Surrogate-model predictions

The Si_Zn-Sn_Zn complex in zinc-blende ZnS was studied in ML-HSE06 (remark: shallow levels aren't counted), where its position of the +2/0 level above the VBM equals 2.33 eV. Within ML-HSE06, F at a site normally held by O in the first coordination shell of Ag at a site normally held by Zr in monoclinic ZrO2 (remark: shallow levels aren't counted) is found to have a +2/+1 charge-state transition energy above the VBM of 0.17 eV. Within ML-HSE06, C occupying one Si site next to C substituting for N in β-Si3N4 is found to have a binding energy at E_F = the valence band's top of 2.27 eV. Within ML-estimated HSE06, Sb on Al's site next to Sb on Al's site in 2H-AlN (remark: shallow levels aren't counted) is found to have a transition level above valence band (+4/+2) of 2.42 eV. Within ML-predicted hybrid DFT (HSE06), interstitial Fe next to interstitial vanadium (V, which isn't a vacancy) in C (space group Fd-3m) is found to have a binding energy (positive if they attract) (Fe_i(+1) + vanadium_i(+1) → Fe_i–vanadium_i(+2)) of 0.51 eV. Within ML-estimated HSE06, the Be_Si-Sr_Si complex in alpha-quartz SiO2 (space group P3221) (remark: shallow levels aren't counted) is found to have a transition level above valence band (-2/-3) of 4.79 eV. Within ML-HSE06, a complex of a Li atom occupying a Ga site and a N atom at an interstitial site in wurtzite GaN is found to have a binding energy with the Fermi level at the valence band's top of 3.63 eV. A complex of Ti on the Ga sublattice and interstitial Mn at nearest-neighbour separation in zinc-blende GaSb was studied in estimated HSE06 (remark: shallow levels aren't counted), where its location of ε(+2/+1) above the valence band edge equals 0.26 eV. Within ML-HSE06, a N interstitial beside Mn in place of one Hf atom in monoclinic HfO2 (remark: shallow levels aren't counted) is found to have a thermodynamic charge transition level (-1/-2) from the valence band of 3.17 eV. The Li_i defect with interstitial Cl as its nearest neighbour in h-BN was studied in ML-predicted HSE06, where its binding energy (attraction positive) for Cl_i(+1) + Li_i(+1) → Cl_i–Li_i(+2) equals -0.69 eV. Hf on Ga's site next to P on O's site in β-Ga2O3 (space group C2/m) was studied in surrogate HSE06, where its defect-pair binding energy for Hf_Ga(+1) + P_O(+3) → Hf_Ga–P_O(+4) equals -1.41 eV. C in interstitial configuration carrying total charge 0 in ZnTe (space group F-43m) (zinc-blende) was studied in ML-estimated HSE06, where its migration barrier equals 0.87 eV.